ML-hybrid DFT (HSE06) predicts that Mg3Sc5Ag6F27 (P-1, triclinic) has an optical permittivity ε_opt of 2.39.